Approximate values from a learned model

interface between cobalt aluminide (110) and O-terminated PtCoO2(0001); ML-r²SCAN+rVV10 (remark: this method failed a lab check); work of separation: 3.52 J/m^2
Ce(111) on Y2SiO5(001) (X2 oxyorthosilicate structure); ML-r²SCAN+rVV10 (remark: this method failed a lab check); work of separation: 1.41 J/m^2
interface between antimony(0001) and Sr-terminated strontium hafnate (010); ML-r²SCAN+rVV10 (remark: this method failed a lab check); work of separation: 0.36 J/m^2
interface between copper(111) and PdCoO2(01−12); ML-r²SCAN+rVV10 (remark: this method failed a lab check); work of separation: 2.11 J/m^2
interface between potassium(110) and tantalum monoboride (101); ML-r²SCAN+rVV10 (remark: this method failed a lab check); work of separation: 1.04 J/m^2
interface between lead(001) and Sr-terminated strontium hafnate (010); ML-r²SCAN+rVV10 (remark: this method failed a lab check); work of separation: 0.49 J/m^2
Ti(0001) on SiO2(101) (α-cristobalite structure); ML-r²SCAN+rVV10 (remark: this method failed a lab check); work of separation: 0.83 J/m^2
Pb(111) on YB6(111) (calcium hexaboride structure); ML-r²SCAN+rVV10 (remark: this method failed a lab check); work of separation: 0.78 J/m^2
interface between palladium(111) and N-terminated tungsten carbide-structured tantalum nitride (0001); ML-r²SCAN+rVV10 (remark: this method failed a lab check); work of separation: 2.79 J/m^2
interface between molybdenum(110) and barium fluoride (110); ML-r²SCAN+rVV10 (remark: this method failed a lab check); work of separation: 0.55 J/m^2
Ir(001) on MoSi2(101) (molybdenum disilicide structure); ML-r²SCAN+rVV10 (remark: this method failed a lab check); work of separation: 5.22 J/m^2
interface between rhodium(001) and Co-terminated cobalt monosilicide (111); ML-r²SCAN+rVV10 (remark: this method failed a lab check); work of separation: 4.65 J/m^2
interface between platinum(001) and platinum silicide (111); ML-r²SCAN+rVV10 (remark: this method failed a lab check); work of separation: 3.97 J/m^2
interface between beryllium(0001) and TaN-terminated tungsten carbide-structured tantalum nitride (10−11); ML-r²SCAN+rVV10 (remark: this method failed a lab check); work of separation: 2.94 J/m^2
CuZn(110) on HfGeO4(001) (scheelite structure); ML-r²SCAN+rVV10 (remark: this method failed a lab check); work of separation: 0.70 J/m^2
interface between tin(100) and V-terminated trivanadium silicide (111); ML-r²SCAN+rVV10 (remark: this method failed a lab check); work of separation: 2.71 J/m^2